Learned estimates of DFT results for materials that may not exist (not calculations).

PtAg (R-3m, #166) / an ML model of the bands' velocities (r2SCAN, with PBEsol's spin-orbit correction) / unscreened plasma frequency ω_p from the r²SCAN functional 6.9 eV
Ca6Sn5Bi (Cmmm, #65) / ML-r2SCAN meta-GGA / plasma energy ħω_p 5.3 eV
Zr6AlSn (P4/mmm, #123) / ML-r2SCAN meta-GGA / plasma energy ħω_p 3.4 eV
Ti2TaCN2 (P63/mmc) / ML-r2SCAN meta-GGA / plasma energy ħω_p 4.4 eV
TiSrGa4 (P6/mmm, #191) / ML-r2SCAN, from the Fermi surface / average plasma frequency 3.5 eV
Ba5Mg4In4 (I4/m) / ML-r2SCAN meta-GGA / plasma energy ħω_p 2.2 eV
Y2IrSn2 (P4/mbm, #127) / ML-r2SCAN meta-GGA / plasma energy ħω_p 3.0 eV
Zn11MnSn (C2/m) / ML-r2SCAN meta-GGA / plasma energy ħω_p 4.4 eV
MgPd2CuGa (P2_1/m, #11) / ML-r2SCAN meta-GGA / plasma energy ħω_p 6.0 eV
TaVCu11Si2As5 (R3m) / ML-r2SCAN meta-GGA / plasma energy ħω_p 2.2 eV
Ni2CrSe4 (Imma) / ML-r2SCAN, from the Fermi surface / average plasma frequency 2.6 eV
Cs3Mn2I8 (R-3m, #166) / ML-r2SCAN+U+rVV10 / plasma energy ħω_p 1.0 eV